Estimates for ideal, clean interfaces

* interface between cerium(111) and Co2Si-structured dinickel silicide (210): ML-estimated r²SCAN+rVV10 (remark: this method has passed no lab check, and failed one on pairs that react) work of separation (WoS) 3.25 J/m2
* interface between lanthanum(111) and MnP-structured nickel monosilicide (011): ML-estimated r²SCAN+rVV10 (remark: this method has passed no lab check, and failed one on pairs that react) work of separation (WoS) 3.13 J/m2
* dicalcium stannide (100)/yttrium orthovanadate (110) junction: ML-estimated r²SCAN+rVV10 work of interfacial separation 0.96 J/m2
* silica(100) [P4<sub>1</sub>2<sub>1</sub>2]/aluminum fluoride (10-14) junction: ML-estimated r²SCAN+rVV10 work of interfacial separation 2.54 J/m2
* I4/mcm Ta5Si3(110) on C2/m TaTe2(20-1): ML-estimated r²SCAN+rVV10 work of interfacial separation 1.85 J/m2
* lanthanum monotelluride (100)/TaMoN(001) junction: ML-estimated r²SCAN+rVV10 work of interfacial separation 1.13 J/m2
* RbTbS<sub>2</sub>(10-14)/tellurium(10-10) junction: ML-estimated r²SCAN+rVV10 work of interfacial separation 0.34 J/m2
* nickel nitride (10-11)/Ta<sub>2</sub>Se(001) junction: ML-estimated r²SCAN+rVV10 work of interfacial separation 1.76 J/m2